Estimates, from a fitted model

For each compound: ML-estimated band gap [electron volts]; ML-estimated compression modulus [GPa]
AsS₀.₉₈Se₀.₀₂I, 2.0, 15.2
MoS₀.₉Te₀.₁Se, 1.6, 54
Cu₂ZnSi₀.₉Ge₀.₁Se₄, 2.0, 74
K₂La₂Sb₂Se₉, 1.5, 26.0
Li₃Dy₄Sc₃Cd₂S₁₄, 2.5, 63
In₀.₄₈₇₆Co₀.₀₄₂₄Ga₀.₃₇Al₀.₁As, 1.0, 67
NdAl₀.₉₂Ga₀.₀₈S₃, 2.7, 82
Sr3GdTa3O12, 4.6, 133
Eu₀.₃Sc₂.₇FeO₆, 2.6, 177
Sc6Tl3InSe3S9, 1.5, 59
Sr₂MgMoS₆, 1.4, 56
NaGeAsS₄, 2.5, 19.7
Na₂MnN₃, 1.5, 49.4
Co₃TaO₄F₃, 3.3, 139
Ag₀.₆Cs₁.₄ZrF₂Te₂O₆, 3.5, 32.8
NaCu₃CrS₄, 1.2, 52